Estimates, from a fitted model

Right, the ML-estimated highest zone-centre phonon frequency of NaAg2GaF6 is 580 cm⁻¹.
Right, the ML-estimated polycrystalline bulk modulus of Sn0.71Ge0.29 is 51 gigapascals.
Right, the ML-estimated E_g of Ag3As0.2Sb0.8S3 is 2.13 eV.
Right, the ML-estimated polycrystalline bulk modulus of C6O6Re2S is 15.8 gigapascals.
Right, the ML-estimated E_g of Rb3Dy2Er3Zn3S12 is 3.02 eV.
Right, the ML-estimated relative permittivity of SrSiGe3O9 (P-6c2, no. 188) is 7.1.
Right, the ML-estimated volume per atom of K2Mo is 47.1 Å³/atom.
Right, the ML-estimated volume per atom of KZn2P2HO8 is 13.01 Å³/atom.
Right, the ML-estimated Debye temperature of Rb(CrSe)2 is 191 K.
Right, the ML-estimated Debye temperature of Ca2O is 345 K.
Right, the ML-estimated Debye temperature of MgIrSb is 308 K.
Right, the ML-estimated volume per atom of Cs2MnH12S2O14 is 11.73 Å³/atom.
Right, the ML-estimated E_g of CsGdCd0.4Zn0.6Se3 is 3.00 eV.
Right, the ML-estimated E_g of Sn2PbI12 is 1.62 eV.
Right, the ML-estimated elastic constant C12 of TaWB is 170 GPa.
Right, the ML-estimated E_g of Cs2Ti0.75Mn0.25Cl6 is 2.26 eV.